V1.8Fe0.2 has a room-temperature ML-estimated Debye temperature of 444 K.